1. (21̄1̄4)-oriented trigonal Mo₆C₅ surface in No. 151: ML-RPBE S adsorption energy (RPBE) -1.72 eV
2. a-Ge₁₈In₇Si₇₅: ML-r²SCAN+rVV10 (remark: a learned potential made the glass) density (d) 4.04 g/cm3